Surrogate-model predictions

When Fm-3m YP(100) on Pm-3m TaIr3(100) is calculated with ML-estimated r²SCAN+rVV10, the work of separation W_sep is 3.89 J/m^2.